Rough figures, taken from calculations and perturbed at random

At the approximate HSE06 level, substitutional C on the O sublattice in Hf0.5Zr0.5O2 in hafnia's polar orthorhombic form, with Hf and Zr in alternate (001) planes shows a transition level above valence band (+2/-2) of 2.95 eV.
According to approximate HSE06, N at an O site paired with a missing O atom in monoclinic HfO2 (remark: at or just beyond a band edge in HSE06) has a (-2/-3) level measured from the valence band maximum of 5.94 eV.
According to approximate HSE06, an extra H atom between lattice sites and an empty W lattice site side by side in 2H-WSe2 (space group P63/mmc) has a (+1/0) level measured from the valence band maximum of -0.06 eV.
At the approximate HSE06 level, the nearest-neighbour configuration of the F_i defect and one As atom in place of a host N atom in wurtzite GaN (space group P63mc) (remark: the host may rearrange around As_N–F_i(+1); As_N–F_i can rearrange into a lower defect) shows a transition level above valence band (+1/-1) of 1.37 eV.
According to approximate HSE06, P on Te's site next to P on Te's site in sphalerite-type CdTe (remark: a lower state of P_Te–P_Te(+1) may be missing) has a transition level above valence band (+1/-2) of 0.06 eV.
At the approximate HSE06 level, a nearest-neighbor pair of Hf replacing a Si atom and a C_O substitution in α-quartz SiO2 (remark: C_O–Hf_Si(-1) has rearranged away from the named sites; C_O–Hf_Si(-2) has rearranged away from the named sites) shows a transition level above valence band (-1/-2) of 4.84 eV.
According to approximate HSE06, an Ag_Zn substitution next to substitutional Li on the Zn sublattice in wurtzite ZnO has a transition level above valence band (-1/-2) of 2.2 eV.
At the approximate HSE06 level, a complex of an O atom occupying a N site and Sc at an Al site in wurtzite AlN shows a transition level for 0/-1 relative to the VBM of 4.95 eV.
According to approximate HSE06, substitutional C on the Si site directly beside Bi at a site normally held by Si in silicon has an energy of the +1/0 transition above the valence band top of 0.98 eV.
At the approximate HSE06 level, Al on Ga's site next to N on O's site in monoclinic Ga2O3 (remark: Al_Ga–N_O(+5) may not be converged; Al_Ga–N_O(+4) has rearranged away from the named sites; the host may rearrange around Al_Ga–N_O(+4); the host may rearrange around Al_Ga–N_O(+5)) shows a position of the +5/+4 level above the VBM of 0.35 eV.
At the approximate HSE06 level, a complex of S substituting for P and a vacancy on the P site in zinc-blende GaP (space group F-43m) (remark: the host may rearrange around S_P–v_P(0); S_P–v_P can rearrange into a lower defect) shows a transition level for +2/0 relative to the VBM of 0.86 eV.
According to approximate HSE06, a nearest-neighbor pair of an yttrium atom occupying a hafnium site and substitutional nitrogen on the oxygen sublattice in zircon-type HfSiO4 has a ε(-1/-2) above the valence band maximum of 2.55 eV.
At the approximate HSE06 level, B on the Si sublattice paired with the O_N substitutional defect at nearest-neighbour distance in sinoite (Si2N2O) shows a E(+1/0) − E_VBM of 0.21 eV.
According to approximate HSE06, Y occupying one La site in the first coordination shell of the N_O substitutional defect in hexagonal La2O3 (remark: the host may rearrange around N_O–Y_La(+5); N_O–Y_La(+5) may not be converged; the host may rearrange around N_O–Y_La(+4)) has a +5/+4 ionization level above the VBM of 1.43 eV.
At the approximate HSE06 level, the first-neighbour pair formed by a vacancy on the N sublattice and C on the N sublattice in β-Si3N4 shows a ε(+2/0) − E_V of 1.71 eV.
According to approximate HSE06, Mg on Al's site next to a vacancy of Al in α-Al2O3 (remark: Mg_Al–v_Al(0) can rearrange into a lower defect; Mg_Al–v_Al can rearrange into a lower defect) has a location of ε(0/-1) above the valence band edge of 1.41 eV.